Task: estimate the ML-r²SCAN+rVV10 with HSE06 band edges result for Ti3Se4(10-10)/ScAlO3(100) (remark: this method failed a lab check).
Answer: Schottky barrier height for electrons 1.87 eV

Q: What does ML-r²SCAN+rVV10 with HSE06 band edges give for In(101)/InSbS3(001) (remark: this method failed a lab check)?
A: The Schottky barrier height for electrons is 0.17 eV.

Q: What does ML-r²SCAN+rVV10 with HSE06 band edges give for Ag(111)/Y6WO12(11-20), coincidence cell 2 (remark: this method failed a lab check)?
A: The Schottky barrier height for electrons is 1.92 eV.

Task: estimate the ML-r²SCAN+rVV10 with HSE06 band edges result for CuAl2(101)/KNdS2(0001) (remark: this method failed a lab check; 4f levels left out).
Answer: Schottky barrier height for electrons 2.82 eV